{"compound": "V(110)/NbC(110) (rock salt structure) stack", "method": "ML-r2SCAN+rVV10", "remark": "this method failed a lab check", "work of separation W_sep [J/m2]": 5.51}
{"compound": "Ce(111)/HfSi(111) (FeB structure) stack", "method": "ML-r2SCAN+rVV10", "remark": "this method failed a lab check", "work of separation W_sep [J/m2]": 2.88}
{"compound": "Ag(001)/MgTiO3(0001) (ilmenite structure) stack", "method": "ML-r2SCAN+rVV10", "remark": "this method failed a lab check", "work of separation W_sep [J/m2]": 0.75}
{"compound": "Ru(0001)/WSi2(101) (molybdenum disilicide structure) stack", "method": "ML-r2SCAN+rVV10", "remark": "this method failed a lab check", "work of separation W_sep [J/m2]": 4.66}
{"compound": "K(110)/GeO2(101) (rutile structure) stack", "method": "ML-r2SCAN+rVV10", "remark": "this method failed a lab check", "work of separation W_sep [J/m2]": 1.48}
{"compound": "Pd(111)/CaTiO3(001) (orthorhombic perovskite structure) stack", "method": "ML-r2SCAN+rVV10", "remark": "this method failed a lab check", "work of separation W_sep [J/m2]": 1.13}
{"compound": "AgMg(110) on Al2O3(01−12) (corundum structure)", "method": "ML-r2SCAN+rVV10", "remark": "this method failed a lab check", "work of separation W_sep [J/m2]": 1.25}
{"compound": "Al(111)/NaTaO3(001) (orthorhombic perovskite structure) stack", "method": "ML-r2SCAN+rVV10", "remark": "this method failed a lab check", "work of separation W_sep [J/m2]": 1.08}
{"compound": "CuZn(110)/HfN(001) (rock salt structure) stack", "method": "ML-r2SCAN+rVV10", "remark": "this method failed a lab check", "work of separation W_sep [J/m2]": 2.51}
{"compound": "Sr(111)/AlPO4(10−12) (berlinite structure) stack", "method": "ML-r2SCAN+rVV10", "remark": "this method failed a lab check", "work of separation W_sep [J/m2]": 1.14}
{"compound": "Ni(111) on TiO2-ended SrTiO3(001) (cubic perovskite structure)", "method": "ML-r2SCAN+rVV10", "remark": "this method failed a lab check", "work of separation W_sep [J/m2]": 1.59}
{"compound": "AgMg(110) on Ta2O5(110) (B-type pentoxide structure)", "method": "ML-r2SCAN+rVV10", "remark": "this method failed a lab check", "work of separation W_sep [J/m2]": 1.22}
{"compound": "CuPd(110)/HfN(001) (rock salt structure) stack", "method": "ML-r2SCAN+rVV10", "remark": "this method failed a lab check", "work of separation W_sep [J/m2]": 3.37}
{"compound": "K(110)/V2C(110) (ζ-Fe2N structure) stack", "method": "ML-r2SCAN+rVV10", "remark": "this method failed a lab check", "work of separation W_sep [J/m2]": 1.06}
{"compound": "Cu(111) on B-ended MgB2(0001) (aluminium diboride structure)", "method": "ML-r2SCAN+rVV10", "remark": "this method failed a lab check", "work of separation W_sep [J/m2]": 4.13}
{"compound": "W(110) on SiC(11−20) (4H structure)", "method": "ML-r2SCAN+rVV10", "remark": "this method failed a lab check", "work of separation W_sep [J/m2]": 4.03}
{"compound": "Na(110)/Pd2Si(0001) (Fe2P structure) stack", "method": "ML-r2SCAN+rVV10", "remark": "this method failed a lab check", "work of separation W_sep [J/m2]": 1.52}
{"compound": "CuAu(101)/YTaO4(010) (M′-fergusonite structure) stack", "method": "ML-r2SCAN+rVV10", "remark": "this method failed a lab check", "work of separation W_sep [J/m2]": 0.58}
{"compound": "Pd(001)/Zr-terminated Zr2SnC(0001) (211 MAX structure) stack", "method": "ML-r2SCAN+rVV10", "remark": "this method failed a lab check", "work of separation W_sep [J/m2]": 5.51}
{"compound": "Sr(001)/Zr-terminated Zr2SnC(0001) (211 MAX structure) stack", "method": "ML-r2SCAN+rVV10", "remark": "this method failed a lab check", "work of separation W_sep [J/m2]": 1.69}
{"compound": "K(110) on TiSi2(111) (C49 structure)", "method": "ML-r2SCAN+rVV10", "remark": "this method failed a lab check", "work of separation W_sep [J/m2]": 1.01}
{"compound": "Ca(111)/MoN(0001) (δ-MoN structure) stack", "method": "ML-r2SCAN+rVV10", "remark": "this method failed a lab check", "work of separation W_sep [J/m2]": 3.11}
{"compound": "V(110) on Ti5Si3(10−10) (Mn5Si3 structure)", "method": "ML-r2SCAN+rVV10", "remark": "this method failed a lab check", "work of separation W_sep [J/m2]": 4.64}
{"compound": "Pt(111) on HfC(001) (rock salt structure)", "method": "ML-r2SCAN+rVV10", "remark": "this method failed a lab check", "work of separation W_sep [J/m2]": 3.48}